Estimates, from a fitted model

# ML-estimated bulk modulus K [GPa]; ML-estimated heat of formation [eV/atom]; ML-estimated shear modulus [gigapascals]; ML-estimated highest phonon frequency [cm⁻¹]; ML-estimated coefficient of linear thermal expansion [10⁻⁶/K]
PrNiCN 145, -0.73, 67, 1200, 10
Sm3TeRuSe4 68, -1.62, 32.1, 230, 12
GeSe3 [P-42_1c] 15.3, -0.24, 10.5, 300, 21
EuCo0.6Pd2.4B0.48 [Pm-3m] 118, -0.56, 37.5, 370, 13
Sr3Cr2(GeO4)3 131, -2.59, 67, 820, 9
GdRh3C0.82B0.18 191, -0.58, 71, 560, 8
GaIr4 309, -0.18, 135, 220, 7.7
Sr2MgTe2O7 55, -2.30, 29.5, 770, 15